Estimates, from a fitted model

Columns: ML-estimated enthalpy of formation [eV/at.]; ML-estimated thermal conductivity [W/(m K)]
La2Te3As4: -1.06 1.3
cadmium selenate: -1.09 3.8
YErAl2CdGa: -0.56 14
CaH2SO5: -1.98 1.9
In0.9Pd1.1: -0.62 30
NbAl0.9Cu1.1: -0.30 17
LiHgAsO4: -1.47 2.5
CsBr3N2O5: -0.49 0.79
Ir3Os: -0.02 110
PbI4 (I4/mmm): -0.32 0.47
CeBN2Cl: -1.78 4.8
MnFe: -0.03 28
Ge3Sb2S6: -0.35 1.4
BaHg3F5: -2.19 1.7
Cr2Ge: -0.12 5.1
Ti3Au4: -0.42 14
Tb2Si2Br: -1.21 10
FHfN: -2.82 6.2
TlAs: 0.00 3.9
Gd6SiRu6O23: -2.50 2.9
GdCl2: -2.37 2.0
NaInGa: -0.16 20
CuSiF6: -2.85 3.2
Na4YVSiO8: -2.73 1.7
Co2TiMg: -0.24 32
Ag8SiSe6: -0.23 0.25
tetragonal P2Ge (I4/mmm, #139): -0.08 23
Na9Nb4Cr3N3O19: -2.23 1.8
cesium tetrafluoroberyllate: -3.32 1.0
Ba2C3: -0.16 2.6
PrH6C5O7: -1.13 2.0
Tb3NbO7: -3.63 1.0